Surrogate-model predictions

film of B2 VTc(100) on 6H SiC(10-10) | surrogate r2SCAN+rVV10 (remark: this method failed a lab check: work of separation) | work of separation: 5.3 J/m²
film of cubic NbC(100) on C40 NbGe2(0001) | surrogate r2SCAN+rVV10 | work of separation: 2 J/m²
Pd(111)/NaTaO3(120) (orthorhombic perovskite structure) | surrogate r2SCAN+rVV10 (remark: this method failed a lab check: a work of adhesion's change between two substrates) | work of separation: 0.8 J/m²
Rh(111)/Zr-terminated CaZrO3(010) (orthorhombic perovskite structure) | surrogate r2SCAN+rVV10 (remark: this method failed a lab check: a work of adhesion's change between two substrates) | work of separation: 1.7 J/m²